Properties predicted by machine learning for known or invented materials (not calculations).

Calculations on SrNi5Ge3 (space group #63) with ML-DFT (r2SCAN) yield an unscreened plasma frequency of 2.88 eV. Calculations on Cr3Ni3Pd (space group #139) with ML-DFT (r2SCAN) yield an unscreened plasma frequency of 2.76 eV. With ML-DFT (r2SCAN), we obtain for YPt2AlSi (space group P4/nmm) an unscreened plasma frequency of 4.80 eV. Calculations on Lu3ScCu3Pd3Se17 (space group #115) with ML-DFT (r2SCAN) yield an unscreened plasma frequency of 2.64 eV. With ML-DFT (r2SCAN), we obtain for Ag5Ge3 (space group #55) an unscreened plasma frequency of 5.24 eV. Calculations on La2GaAl (space group P21/m) with ML-DFT (r2SCAN) yield an unscreened plasma frequency of 2.24 eV. Calculations on Ca23Al11Ga24Ag (space group #123) with ML-DFT (r2SCAN) yield an unscreened plasma frequency of 2.67 eV. With ML-r²SCAN+rVV10, we obtain for Mg2Zn3CdGa2Sb8 (space group #107) an unscreened plasma frequency of 4.08 eV. Calculations on Zr48GeSi15 (space group P1) with ML-DFT (r2SCAN) yield an unscreened plasma frequency of 1.48 eV. With ML-DFT (r2SCAN), we obtain for Sr2RhAl3 (space group #194) an unscreened plasma frequency of 3.45 eV. Calculations on Ba3In4 (space group #71) with ML-DFT (r2SCAN) yield an unscreened plasma frequency of 2.13 eV. Calculations on Mg3PdB3 (space group #63) with ML-DFT (r2SCAN) yield an unscreened plasma frequency of 4.26 eV. With ML-DFT (r2SCAN), we obtain for Hf6RhGe (space group #13) an unscreened plasma frequency of 2.36 eV. With ML-DFT (r2SCAN), we obtain for Pd3AuAl4 (space group #146) an unscreened plasma frequency of 4.85 eV. Calculations on Re4Ni15Ge2Ir15Os4 (space group #123) with ML-DFT (r2SCAN) yield an unscreened plasma frequency of 3.54 eV. With ML-DFT (r2SCAN), we obtain for La3Fe2CoSi2 (space group C2/m) an unscreened plasma frequency of 1.66 eV. Calculations on La4SbIr (space group Cmcm) with ML-DFT (r2SCAN) yield an unscreened plasma frequency of 2.19 eV. Calculations on CoPtAl2 (space group #123) with ML-DFT (r2SCAN) yield an unscreened plasma frequency of 5.89 eV. With ML-DFT (r2SCAN), we obtain for Sr3CoC4 (space group C2/m) an unscreened plasma frequency of 1.66 eV. Calculations on Hf4C2SbTe (space group #187) with ML-DFT (r2SCAN) yield an unscreened plasma frequency of 4.04 eV. Calculations on Ba3Ta9Cr2 (space group Immm) with ML-DFT (r2SCAN) yield an unscreened plasma frequency of 2.57 eV. With ML-DFT (r2SCAN), we obtain for HoPd2Si2 (space group #139) an unscreened plasma frequency of 5.52 eV. With ML-DFT (r2SCAN), we obtain for VNi12In3 (space group #123) an unscreened plasma frequency of 2.39 eV. With ML-DFT (r2SCAN), we obtain for MnFePdPt (space group #47) an unscreened plasma frequency of 4.31 eV.